Estimated by a model fitted to DFT

Within ML-predicted r2SCAN+rVV10, a pyrite CuS2(110)/cubic SrTiO3(110) junction (remark: this method failed a lab check: work of separation) is found to have a W_sep of 1 J/m².
a cubic TbNiSb(100)/rhombohedral RbSmSe2(10-14) junction was studied in ML-predicted r2SCAN+rVV10, where its W_sep equals 1.23 J/m².
a tetragonal K2PtCl4(111)/orthorhombic BaBr2(101) junction was studied in ML-predicted r2SCAN+rVV10, where its W_sep equals 0.33 J/m².
Within ML-predicted r2SCAN+rVV10, a D0a Cu3Al(001)/rhombohedral SrSn2As2(0001) junction is found to have a W_sep of 1.13 J/m².
Within ML-predicted r2SCAN+rVV10, Pnnm Ti2Se(010) on P63/mmc PtSn(10-11) is found to have a W_sep of 2.94 J/m².
P-6m2 TaN(10-11) on P63/mmc PtSn(10-10) was studied in ML-predicted r2SCAN+rVV10, where its W_sep equals 2.62 J/m².
Within ML-predicted r2SCAN+rVV10, Im-3m Fe(110) on P-3m1 AgScSe2(10-12) (remark: this method failed a lab check: work of separation) is found to have a W_sep of 1.86 J/m².
Within ML-predicted r2SCAN+rVV10, an α-Co2Si(101)/body-centered cubic V(111) junction is found to have a W_sep of 5.27 J/m².
Pm-3m TbMg(100) on Fd-3m YIr2(100) was studied in ML-predicted r2SCAN+rVV10, where its W_sep equals 3.93 J/m².
Within ML-predicted r2SCAN+rVV10, a cubic GaAs(100)/C54 RuAl2(001) junction is found to have a W_sep of 1.71 J/m².
a trirutile MgSb2O6(100)/orthorhombic Te2SO7(010) junction was studied in ML-predicted r2SCAN+rVV10, where its W_sep equals 0.34 J/m².
Within ML-predicted r2SCAN+rVV10, a t-HfO2(100)/orthorhombic InPO4(010) junction is found to have a W_sep of 1.17 J/m².
Within ML-predicted r2SCAN+rVV10, Pm-3m TiTc(100) on Pm-3m TbHg(111) is found to have a W_sep of 3.44 J/m².
Within ML-predicted r2SCAN+rVV10, a chalcopyrite AgGaTe2(101)/rhombohedral SnSb2Te4(0001) junction is found to have a W_sep of 0.23 J/m².
Ta-ended tungsten carbide-type TaN(0001) covered by Ir(001) was studied in ML-predicted r2SCAN+rVV10 (remark: this method has passed no lab check, and failed one on pairs that react), where its W_sep equals 6.97 J/m².
an α-V3S(100)/tetragonal MnPd(001) junction was studied in ML-predicted r2SCAN+rVV10, where its W_sep equals 3.78 J/m².
Within ML-predicted r2SCAN+rVV10, a hexagonal Hf5Ge3(0001)/InSe(0001) (P6_3/mmc) junction (remark: this method failed a lab check: work of separation) is found to have a W_sep of 2.09 J/m².
a cubic RuSi(110)/monoclinic ZnV2O6(001) junction was studied in ML-predicted r2SCAN+rVV10, where its W_sep equals 1.41 J/m².
Fd-3m HfMo2(110) on P2/c ScTaO4(110) was studied in ML-predicted r2SCAN+rVV10 (remark: this method failed a lab check: work of separation), where its W_sep equals 2.42 J/m².
Within ML-predicted r2SCAN+rVV10, Fm-3m NaCl(110) on I-4 Cu2ZnSnSe4(100) is found to have a W_sep of 0.3 J/m².
a tetragonal CrO2(110)/cubic ThN(111) junction was studied in ML-predicted r2SCAN+rVV10, where its W_sep equals 4.43 J/m².
a B35 CoSn(10-10)/hexagonal CdSe(10-10) junction was studied in ML-predicted r2SCAN+rVV10 (remark: this method failed a lab check: work of separation), where its W_sep equals 1.04 J/m².
Within ML-predicted r2SCAN+rVV10, a tetragonal Pt2Si(100)/cubic YPd3(111) junction is found to have a W_sep of 3.14 J/m².
Within ML-predicted r2SCAN+rVV10, Pd(111) on WB(110) (α-MoB structure) (remark: this method has passed no lab check, and failed one on pairs that react) is found to have a W_sep of 3.98 J/m².
Within ML-predicted r2SCAN+rVV10, a monoclinic LuTaO4(010)/rhombohedral MgAl2Se4(0001) junction is found to have a W_sep of 0.28 J/m².
a rhombohedral HgIn(10-14)/SiC(100) (F-43m) junction was studied in ML-predicted r2SCAN+rVV10 (remark: this method failed a lab check: work of separation), where its W_sep equals 2.91 J/m².
a B2 PrCd(110)/monoclinic Pt3Si(10-1) junction was studied in ML-predicted r2SCAN+rVV10, where its W_sep equals 3.41 J/m².
Cmcm YGe(001) on P63mc ZnO(10-10) was studied in ML-predicted r2SCAN+rVV10 (remark: this method failed a lab check: work of separation), where its W_sep equals 2.34 J/m².
Li(110) on KCl(110) (rock salt structure) was studied in ML-predicted r2SCAN+rVV10 (remark: this method failed a lab check: a work of adhesion's change between two substrates), where its W_sep equals 0.43 J/m².
a NaCl-type ThP(100)/body-centered cubic Nb(100) junction was studied in ML-predicted r2SCAN+rVV10, where its W_sep equals 2.6 J/m².
an orthorhombic RuSb2(101)/cubic PbTe(100) junction was studied in ML-predicted r2SCAN+rVV10, where its W_sep equals 1.13 J/m².
Zn(0001) on NbC(110) (rock salt structure) was studied in ML-predicted r2SCAN+rVV10 (remark: this method has passed no lab check, and failed one on pairs that react), where its W_sep equals 2.6 J/m².